Output of a DFT surrogate for possibly hypothetical materials

Crystal, Space group, Case, Theory, Remark, Result
Y₂O₇Te₂, P4₂/ncm, -, ML-r2SCAN+rVV10, -, shear modulus 51 GPa
Ni₇ZnTi₄(112) surface, I4̄m2, -, ML-DFT-LDA, -, surface formation energy 2.4 J/m^2
Mg₃Si₃P₄N₂, P1̄, vacant magnesium site, ML-r2SCAN with HSE06 band edges, further charges may be stable, (1+/0) thermodynamic transition level above the valence band edge 0.3 eV
Zr₃YN₄, Pm3̄m, -, "ML-r2SCAN, from the Fermi surface", -, direction-averaged plasma frequency 7.4 eV
Mn2VS3, Pmmn, -, ML-r2SCAN meta-GGA, -, r2SCAN electronic dielectric constant 7.8
InSc₄S₃, Pm3̄m, -, ML-r2SCAN meta-GGA, -, ρ(300 K) 31 μΩ cm
La3Pd7Ag2, R-3m, -, ML-r2SCAN meta-GGA, -, intraband plasma frequency 2.7 eV
silica (SiO₂), R3c, (112̄6) surface plane, ML-r2SCAN meta-GGA, -, IP 7.5 eV
MgCrO4, C2/m, -, ML-r2SCAN meta-GGA, -, optical permittivity ε_opt 3.4
In₈CuPd₂, P4/mmm, -, ML-DFT (PBEsol), -, bulk modulus B0 75 GPa
Sr3Cu3(PO4)4, I41/amd, -, ML-r2SCAN and HSE06, -, optical permittivity ε_opt 2.9
Al₁₂Ru, Im3̄, -, ML-optB86b-vdW, -, predicted Eg 0.0 eV
MoS₂ monolayer on a PtTe electrode, -, -, ML-r2SCAN+rVV10, -, unrelaxed work of adhesion 0.3 J/m^2
solid solution of selenium in palladium at a temperature of 850 K, -, -, ML-r2SCAN meta-GGA, -, intergranular segregation free energy -0.7 eV
CuInI₂(102) surface, I4̄2d, -, ML-r2SCAN+rVV10, -, IP 4.9 eV
V₂ZrK₂O₈(112̄0) surface, P3̄, -, ML-r2SCAN meta-GGA, -, surface formation energy 0.5 J/m^2
Ti₂Sc₁₂La₂Sb₃Te₁₅(011̄2) surface, R3̄m, -, ML-r2SCAN+rVV10, -, surface formation energy 0.8 J/m^2
CsBaLaIrO6, Fm-3m, -, ML-HSE06 hybrid DFT, -, predicted Eg 1.6 eV
Rh₄CeB₄, P6̄, -, ML-r2SCAN meta-GGA, -, bulk modulus B0 223 GPa
Ba0.5Pb0.5TiO3/AgSbO3 on AgNbO3(001), -, -, an ML model of a dielectric-dependent hybrid + SOC, this method failed a lab check, valence band offset (first layer relative to the second layer) 0.4 eV
InAsP (P fraction 0.3125)/ZnSe heterostructure grown on In₀.₅Al₀.₅As₀.₅P₀.₅(001), -, -, ML-HSE06 + SOC, this method failed a lab check, valence band offset (first layer relative to the second layer) 0.9 eV
amorphous As26Se74, -, -, ML-r2SCAN meta-GGA, a learned potential made the glass, static dielectric constant 10
V₅F₃, P1̄, -, ML-r2SCAN meta-GGA, -, intraband plasma frequency 1.5 eV
PtNiCa(110) surface, Imma, -, ML-r2SCAN meta-GGA, -, work function Φ 3.3 eV